Estimated by a model fitted to DFT

| formula | theory | remark | result |
|---|---|---|---|
| C2/m CuAl(001) on P21/c As2S3(010) | ML-predicted r²SCAN+rVV10 | this method failed a lab check: work of separation | ideal work of separation (W_sep) 1.06 J/m^2 |
| TaSi2 (0001) (P6_422)/InP (111)B (F-43m) | ML-predicted r²SCAN+rVV10 | this method failed a lab check: work of separation | ideal work of separation (W_sep) 2.02 J/m^2 |
| WSe2 (0001) (P6_3/mmc)/Ca3BiN (110) (Pm-3m) | ML-predicted r²SCAN+rVV10 | - | ideal work of separation (W_sep) 0.57 J/m^2 |
| IrO2 (110) (P4_2/mnm)/PtO2 (010) (Pnnm) | ML-predicted r²SCAN+rVV10 | this method failed a lab check: work of separation | ideal work of separation (W_sep) 1.26 J/m^2 |
| CuPd (110)/TaC (001) interface | ML-predicted r²SCAN+rVV10 | this method has passed no lab check, and failed one on pairs that react | separation work 2.81 J/m^2 |
| Pt2Ge3 (100) (Pnma)/Ag2GeS3 (100) (Cmc2_1) | ML-predicted r²SCAN+rVV10 | this method failed a lab check: work of separation | ideal work of separation (W_sep) 1.18 J/m^2 |
| P-3m1 PtTe2(0001) on P-6m2 NbN(10-10) | ML-predicted r²SCAN+rVV10 | - | ideal work of separation (W_sep) 0.47 J/m^2 |
| Bi (0001) (R-3m)/KHoS2 (0001) (R-3m) | ML-predicted r²SCAN+rVV10 | this method failed a lab check: work of separation | ideal work of separation (W_sep) 0.24 J/m^2 |
| YPt2 (100) (Fd-3m)/ZnTe (100) (F-43m) | ML-predicted r²SCAN+rVV10 | this method failed a lab check: work of separation | ideal work of separation (W_sep) 1.59 J/m^2 |
| Pnma ThS2(100) on Fm-3m SrF2(110) | ML-predicted r²SCAN+rVV10 | - | ideal work of separation (W_sep) 0.28 J/m^2 |
| Li (110) (Im-3m)/Al2O3 (0001) (R-3c) | ML-predicted r²SCAN+rVV10 | this method failed a lab check: work of separation | ideal work of separation (W_sep) 2.11 J/m^2 |
| Nb2GaC (0001) (P6_3/mmc)/ZrN (100) (Fm-3m) | ML-predicted r²SCAN+rVV10 | - | ideal work of separation (W_sep) 2.64 J/m^2 |
| PdGe (101) (Pnma)/TlBiS2 (0001) (R-3m) | ML-predicted r²SCAN+rVV10 | this method failed a lab check: work of separation | ideal work of separation (W_sep) 0.56 J/m^2 |
| Ti (0001)/TaSi2 (0001) interface | ML-predicted r²SCAN+rVV10 | this method has passed no lab check, and failed one on pairs that react | separation work 4.7 J/m^2 |
| La2O3 (0001) (P-3m1)/CdO (100) (Fm-3m) | ML-predicted r²SCAN+rVV10 | - | ideal work of separation (W_sep) 1.06 J/m^2 |
| TiRu (111) (Pm-3m)/SrSn (010) (Cmcm) | ML-predicted r²SCAN+rVV10 | - | ideal work of separation (W_sep) 1.99 J/m^2 |